Surrogate-model predictions

Task: estimate the ML-predicted HSE06 result for Si at a site normally held by Ga with a single Nb atom replacing Zn as its nearest neighbour in InGaZnO4 (P2/m) (an ordered alloy) (remark: shallow levels aren't counted).
Answer: +4/+3 transition level relative to the CBM (downward) 1.05 eV

Q: What does ML-estimated HSE06 give for the Mn_i defect and C substituting for Hf side by side in monoclinic HfO2 (remark: shallow levels aren't counted)?
A: The CBM-referenced depth of ε(-2/-3) is 1.18 eV.

Task: estimate the ML-HSE06 result for an extra Fe atom between lattice sites and F occupying one N site on neighbouring sites in wurtzite GaN (remark: shallow levels aren't counted).
Answer: transition level below conduction band (+2/+1) 0.82 eV

Q: What does ML-HSE06 give for the 1NN complex of the V_Zr defect with C occupying one Zr site in monoclinic ZrO2 (P21/c) (remark: shallow levels aren't counted)?
A: The E_C − ε(-4/-6) is 0.19 eV.

Task: estimate the ML-predicted HSE06 result for a complex of Be at a Si site and Pt replacing a Si atom in diamond cubic Si (Fd-3m) (remark: shallow levels aren't counted).
Answer: transition level below conduction band (-1/-2) 0.08 eV

Task: estimate the ML-HSE06 result for a Cl_i interstitial beside substitutional Si on the Ga sublattice in cubic GaAs (remark: shallow levels aren't counted).
Answer: depth of the +2/0 level below the CBM 0.98 eV

Q: What does ML-predicted HSE06 give for the S_C-W_C complex in 4H-SiC (remark: shallow levels aren't counted)?
A: The +4/+3 transition level relative to the CBM (downward) is 2.18 eV.

Q: What does ML-predicted HSE06 give for a nearest-neighbor pair of Zr on the Mo site and Zn at a Mo site in bulk 2H-MoS2 (remark: shallow levels aren't counted)?
A: The transition level below conduction band (-2/-3) is 0.27 eV.

Task: estimate the surrogate HSE06 result for In on Zn's site next to Sb on Zn's site in zinc-blende ZnTe (remark: shallow levels aren't counted).
Answer: ε(+1/0) measured down from the conduction band edge 1.14 eV

Task: estimate the estimated HSE06 result for C replacing an O atom next to substitutional Ca on the Zr sublattice in HfZrO4 (Pc) (an ordered alloy) (remark: shallow levels aren't counted).
Answer: distance of the -1/-2 level below the conduction band 2.04 eV

Task: estimate the ML-predicted HSE06 result for a Li_In substitution beside a Be_In substitution in zinc-blende InP (remark: shallow levels aren't counted).
Answer: E_C − ε(-1/-2) 0.83 eV

Q: What does surrogate HSE give for Be on a lattice site next to vanadium at an interstitial site in diamond (C) (remark: shallow levels aren't counted)?
A: The (−/0) defect level below the bottom of the conduction band is 1.98 eV.

Task: estimate the ML-HSE06 result for the complex formed by a vanadium interstitial and an iron interstitial in c-diindium trioxide (remark: shallow levels aren't counted).
Answer: Ec − ε(3+/2+) 0.59 eV

Task: estimate the ML-predicted HSE06 result for the first-neighbour pair formed by the O monovacancy and C occupying one O site in hexagonal La2O3 (remark: shallow levels aren't counted).
Answer: transition level below conduction band (-1/-2) 0.69 eV